Sc3InO6 [Cm] by ML-r²SCAN → ε∞ (r2SCAN) 4.42
Rh2Bi3Re5O25 [P-1] by ML-r²SCAN → ε_inf 5.26
AgSmBaSe3 [P21/c] by ML-r²SCAN → ε_inf 6.72
SbSeS [Ibam] by ML-HSE06, on the structure from r2SCAN+rVV10 → high-frequency dielectric constant (HSE06) 11.9
Ca3GeO4 [Pmm2] by ML-r²SCAN → ε_inf 4.63
GePO4F [Pnma] by ML-HSE06 → ε_inf 2.71
Sm2Si2O7 [P41212] by ML-r²SCAN → ε_inf 3.30
SnBe2SiAs4 [I-4] by ML-r²SCAN → ε∞ (r2SCAN) 10.7
Cu2LiF5 [Cmcm] by ML-HSE06 → ε_inf 2.28
Co2Ba2BrF7 [C2] by ML-r2SCAN+U and HSE06 → ε_inf 2.62
Ra2CaLa2O6 [I4/mmm] by ML-HSE06 → ε_inf 3.78
Ni2FeGa10La2O22 [P-1] by ML-r²SCAN → ε∞ (r2SCAN) 4.63
TiZnO3 [R-3c] by ML-HSE06 → ε_inf 5.42
CdDyCsTe3 [Cmcm] by ML-HSE06 → ε_inf 5.98
TeMoO6 [P21/c] by ML-HSE06 → ε_inf 4.99
Zn3BaO4 [C2221] by ML-HSE06 → ε_inf 3.77